# Estimates from a network trained on simulations for possibly hypothetical materials

crystal & space group & case & theory & remark & result \\
\hline
interface between Y$_{3}$Au$_{2}$ and 3C-SiC (100) & - & - & ML-r2SCAN with HSE06 band edges & this method failed a lab check & Schottky barrier to the conduction band 0.39 eV \\
In$_{6}$GaCu$_{2}$Te$_{6}$ & Cc & (33$\bar{1}$) slab & ML-r2SCAN+rVV10 & - & vacuum work function 4.51 eV \\
amorphous Pb55Al27Zr13Pt5 oxynitride with 11% N & - & - & ML-r2SCAN+rVV10 & a learned potential made the glass & modulus of elasticity in tension 48.8 GPa \\
Ca5CdCu2SiS11 & C2 & at 300 K & ML-r2SCAN & - & isotopically pure lattice thermal conductivity 0.82 W/m-K \\